Task: estimate the ML-r2SCAN+D4 result for Bi4P4O11S (space group Pc) (remark: without LO-TO splitting).
Answer: highest Γ-point phonon frequency 1097 cm^-1